Estimated by a model fitted to DFT

## LiCl (100) [Fm-3m]/GeO₂ (10-11) [P3₁21] junction
ML-r2SCAN+rVV10 results
work of separation per unit area: 0.89 J/m2

## P-3m1 CaMg2Sb2(0001) on Fm-3m SrF2(111)
ML-r2SCAN+rVV10 results
work of separation per unit area: 0.6 J/m2